Machine-learning estimates, not calculations

formula  symmetry  case  theory  binding energy in the neutral charge state [eV]
zinc-blende GaAs  F-43m  I on As's site next to Zn on Ga's site  surrogate HSE06  2.08